Estimated by a model fitted to DFT

[ML-predicted r2SCAN] SiC (F-43m), Re(Si) diffusing via V(Si) [-1], 3C: activation energy for migration = 4.07 eV